{"formula": "interface of β-(AlxGa1−x)2O3 (x = 0.375) with β-AlxIn1−xGaO3 (x = 0.75) grown on β-Al0.75In0.5Ga0.75O3(001)", "xc": "an ML model of a dielectric-dependent hybrid with spin–orbit coupling", "remark": "this method failed a lab check", "conduction-band offset (β-Al0.75In0.25GaO3 minus β-Al0.75Ga1.25O3) [eV]": -0.15}
{"formula": "interface of LaAlxSc1−xO3 (x = 0.75) with YGaO3 grown on SrTi0.25Ge0.75O3(001)", "xc": "an ML model of a dielectric-dependent hybrid with spin–orbit coupling", "remark": "this method failed a lab check", "conduction-band offset (YGaO3 minus LaAl0.75Sc0.25O3) [eV]": -0.13}
{"formula": "interface of LaAlxSc1−xO3 (x = 0.75) with AgSbO3 grown on AgTaO3(001)", "xc": "an ML model of a dielectric-dependent hybrid with spin–orbit coupling", "remark": "this method failed a lab check", "conduction-band offset (AgSbO3 minus LaAl0.75Sc0.25O3) [eV]": -4.04}
{"formula": "AgNbO3/BaHf0.75Sn0.25O3 on BaTiO3(001)", "xc": "an ML model of a dielectric-dependent hybrid with spin–orbit coupling", "remark": "this method failed a lab check", "conduction-band offset (BaHf0.75Sn0.25O3 minus AgNbO3) [eV]": 2.91}
{"formula": "interface of β-(AlxGa1−x)2O3 (x = 0.125) with β-Al1.25In0.25Ga0.5O3 grown on β-In0.25Ga1.75O3(−201)", "xc": "an ML model of a dielectric-dependent hybrid with spin–orbit coupling", "remark": "this method failed a lab check", "conduction-band offset (β-Al1.25In0.25Ga0.5O3 minus β-Al0.25Ga1.75O3) [eV]": 0.62}
{"formula": "Ba0.5Sr0.5Hf0.25Sn0.75O3/LaScO3 on Ca0.5Pb0.5HfO3(001)", "xc": "an ML model of a dielectric-dependent hybrid with spin–orbit coupling", "remark": "this method failed a lab check", "conduction-band offset (LaScO3 minus Ba0.5Sr0.5Hf0.25Sn0.75O3) [eV]": 1.76}
{"formula": "β-AlIn0.25Ga0.75O3/β-Ga2O3 on β-Al0.5Ga1.5O3(−201)", "xc": "an ML model of a dielectric-dependent hybrid with spin–orbit coupling", "remark": "this method failed a lab check", "conduction-band offset (β-Ga2O3 minus β-AlIn0.25Ga0.75O3) [eV]": -0.62}
{"formula": "interface of β-Al0.75In0.5Ga0.75O3 with β-Al0.25In0.25Ga1.5O3 grown on β-AlIn0.25Ga0.75O3(010)", "xc": "an ML model of a dielectric-dependent hybrid with spin–orbit coupling", "remark": "this method failed a lab check", "conduction-band offset (β-Al0.25In0.25Ga1.5O3 minus β-Al0.75In0.5Ga0.75O3) [eV]": 0.05}
{"formula": "interface of K0.5Ag0.5Nb0.75Sb0.25O3 with SrxPb1−xTiO3 (x = 0.5) grown on K0.5Ag0.5Nb0.75Sb0.25O3(001)", "xc": "an ML model of a dielectric-dependent hybrid with spin–orbit coupling", "remark": "this method failed a lab check", "conduction-band offset (Sr0.5Pb0.5TiO3 minus K0.5Ag0.5Nb0.75Sb0.25O3) [eV]": 0.56}
{"formula": "interface of SrSnO3 with SrTiO3 grown on Ba0.5Ca0.5HfO3(001)", "xc": "an ML model of a dielectric-dependent hybrid with spin–orbit coupling", "remark": "this method failed a lab check", "conduction-band offset (SrTiO3 minus SrSnO3) [eV]": 0.09}
{"formula": "SrHfO3/NaTa0.25Nb0.75O3 on BiSc0.25Lu0.75O3(001)", "xc": "an ML model of a dielectric-dependent hybrid with spin–orbit coupling", "remark": "this method failed a lab check", "conduction-band offset (NaTa0.25Nb0.75O3 minus SrHfO3) [eV]": -2.73}
{"formula": "interface of BiGaO3 with AgSbO3 grown on BaZrO3(001)", "xc": "an ML model of a dielectric-dependent hybrid with spin–orbit coupling", "remark": "this method failed a lab check", "conduction-band offset (AgSbO3 minus BiGaO3) [eV]": -1.84}
{"formula": "interface of KTaO3 with BiGaO3 grown on K0.5Na0.5NbO3(001)", "xc": "an ML model of a dielectric-dependent hybrid with spin–orbit coupling", "remark": "this method failed a lab check", "conduction-band offset (BiGaO3 minus KTaO3) [eV]": 0.36}
{"formula": "interface of β-AlGaO3 with β-(AlxGa1−x)2O3 (x = 0.375) grown on β-Al0.5In0.5GaO3(010)", "xc": "an ML model of a dielectric-dependent hybrid with spin–orbit coupling", "remark": "this method failed a lab check", "conduction-band offset (β-Al0.75Ga1.25O3 minus β-AlGaO3) [eV]": -0.29}
{"formula": "LaScO3/LaAl0.75Lu0.25O3 on LaAlO3(001)", "xc": "an ML model of a dielectric-dependent hybrid with spin–orbit coupling", "remark": "this method failed a lab check", "conduction-band offset (LaAl0.75Lu0.25O3 minus LaScO3) [eV]": -0.11}
{"formula": "interface of LaxBi1−xInO3 (x = 0.5) with PbHfxTi1−xO3 (x = 0.5) grown on SrTiO3(001)", "xc": "an ML model of a dielectric-dependent hybrid with spin–orbit coupling", "remark": "this method failed a lab check", "conduction-band offset (PbHf0.5Ti0.5O3 minus La0.5Bi0.5InO3) [eV]": -0.70}
{"formula": "interface of KTaxNb1−xO3 (x = 0.75) with SrSnxTi1−xO3 (x = 0.5) grown on Ba0.5Sr0.5TiO3(001)", "xc": "an ML model of a dielectric-dependent hybrid with spin–orbit coupling", "remark": "this method failed a lab check", "conduction-band offset (SrSn0.5Ti0.5O3 minus KTa0.75Nb0.25O3) [eV]": 1.59}
{"formula": "La0.5Y0.5InO3/BiInO3 on Sr0.5Pb0.5Hf0.75Ti0.25O3(001)", "xc": "an ML model of a dielectric-dependent hybrid with spin–orbit coupling", "remark": "this method failed a lab check", "conduction-band offset (BiInO3 minus La0.5Y0.5InO3) [eV]": -0.58}
{"formula": "interface of LaGaxSc1−xO3 (x = 0.75) with SrZrxSn1−xO3 (x = 0.5) grown on LaGaO3(001)", "xc": "an ML model of a dielectric-dependent hybrid with spin–orbit coupling", "remark": "this method failed a lab check", "conduction-band offset (SrZr0.5Sn0.5O3 minus LaGa0.75Sc0.25O3) [eV]": -0.13}
{"formula": "CaHf0.25Ti0.75O3/Sr0.5Pb0.5TiO3 on NdGaO3(001)", "xc": "an ML model of a dielectric-dependent hybrid with spin–orbit coupling", "remark": "this method failed a lab check", "conduction-band offset (Sr0.5Pb0.5TiO3 minus CaHf0.25Ti0.75O3) [eV]": -0.31}
{"formula": "interface of BaxPb1−xSnO3 (x = 0.5) with SrSnO3 grown on AgNbO3(001)", "xc": "an ML model of a dielectric-dependent hybrid with spin–orbit coupling", "remark": "this method failed a lab check", "conduction-band offset (SrSnO3 minus Ba0.5Pb0.5SnO3) [eV]": 0.59}
{"formula": "PbZr0.25Ti0.75O3/CaSnO3 on AgNbO3(001)", "xc": "an ML model of a dielectric-dependent hybrid with spin–orbit coupling", "remark": "this method failed a lab check", "conduction-band offset (CaSnO3 minus PbZr0.25Ti0.75O3) [eV]": 0.81}
{"formula": "interface of β-ScGaO3 with β-Al0.5In0.25Ga1.25O3 grown on β-Al0.75Ga1.25O3(001)", "xc": "an ML model of a dielectric-dependent hybrid with spin–orbit coupling", "remark": "this method failed a lab check", "conduction-band offset (β-Al0.5In0.25Ga1.25O3 minus β-ScGaO3) [eV]": -0.93}
{"formula": "interface of β-FeGaO3 with β-(AlxGa1−x)2O3 (x = 0.25) grown on β-Al0.5Ga1.5O3(010)", "xc": "an ML model of a dielectric-dependent hybrid with spin–orbit coupling", "remark": "this method failed a lab check", "conduction-band offset (β-Al0.5Ga1.5O3 minus β-FeGaO3) [eV]": 0.40}